# Neural-network predictions (not simulated directly)

We ran ML-r²SCAN on crystalline IrMo/a-HfO2 (remark: a learned potential made the glass; this method failed a lab check) and found that its gate electrode EWF is 4.43 eV.
We ran ML-r²SCAN on Cr3Nb/a-Al2O3 (remark: a learned potential made the glass; this method failed a lab check) and found that its gate electrode EWF is 3.97 eV.
When crystalline Ni3Pd on amorphous HfSiO4 is calculated with ML-r²SCAN (remark: a learned potential made the glass; this method failed a lab check), the gate electrode EWF is 4.92 eV.
When Ca3Mo/a-ZrO2 is calculated with ML-r²SCAN (remark: a learned potential made the glass; this method failed a lab check), the gate electrode EWF is 3.55 eV.
When Sr3Cd on amorphous Al2O3 with 7 O/nm² between them is calculated with ML-r²SCAN (remark: a learned potential made the glass; this method failed a lab check), the gate electrode EWF is 3.34 eV.
When Ru3Cu/a-ZrO2 is calculated with ML-r²SCAN (remark: a learned potential made the glass; this method failed a lab check), the gate electrode EWF is 4.38 eV.
When Pt3Ti/a-HfSiO4 is calculated with ML-r²SCAN (remark: a learned potential made the glass; this method failed a lab check), the gate electrode EWF is 4.91 eV.
We ran ML-r²SCAN on crystalline Hf3V on amorphous ZrO2 (remark: a learned potential made the glass; this method failed a lab check) and found that its gate electrode EWF is 3.59 eV.
When crystalline Fe3Al/a-SiO2 is calculated with ML-r²SCAN (remark: a learned potential made the glass; this method failed a lab check), the gate electrode EWF is 4.25 eV.
We ran ML-r²SCAN on crystalline Ca3YC4/a-Al2O3, with 7 interfacial O atoms per nm² (remark: a learned potential made the glass; this method failed a lab check) and found that its gate electrode EWF is 3.57 eV.
We ran ML-r²SCAN on largely disordered HfNi/a-ZrO2, with 2 interfacial O atoms per nm² (remark: a learned potential made the glass; this method failed a lab check) and found that its gate electrode EWF is 3.59 eV.
When NbAl/a-HfSiO4, with 2 interfacial O atoms per nm² is calculated with ML-r²SCAN (remark: a learned potential made the glass; this method failed a lab check), the gate electrode EWF is 4.20 eV.